Rough figures, taken from calculations and perturbed at random

formula	space group	case	theory	association energy for Si_Hf⁰ + Si_Hf⁰ → (Si_Hf–Si_Hf)⁰ (> 0 is attractive) [eV]
monoclinic HfO2	P21/c	Si on Hf's site next to Si on Hf's site	approximate HSE06	0.83